crystal & functional & remark & work of separation (WoS) [J/m²] \\
\hline
rutile-type RuO$_{2}$ (100)/FeB-type TiB (101) interface & ML-r2SCAN+rVV10 & this method failed a lab check & 6.16 \\